Rough figures, taken from calculations and perturbed at random

zinc-blende GaAs, Ga on As's site next to N on As's site; approximate HSE06; reaction energy gain for Ga_As(+1) + N_As(0) → Ga_As–N_As(+1) 0.4 eV
monoclinic HfO2, Lu on Hf's site next to Sc on Hf's site; approximate HSE06 (remark: the host may rearrange around Lu_Hf–Sc_Hf(+2); the host may rearrange around Sc_Hf(+1)); charge-conserving binding energy for Lu_Hf(+1) + Sc_Hf(+1) → Lu_Hf–Sc_Hf(+2) 1.1 eV